Output of a DFT surrogate for real and hypothetical materials (not calculations):

[ML-r2SCAN+rVV10 and r2SCAN] BaZnMgP2 [Cmc21]: total infrared intensity = 2504 km/mol
[ML-r2SCAN+rVV10 and r2SCAN] K2CdAs(SH)S3 [P-1]: total infrared intensity = 1494 km/mol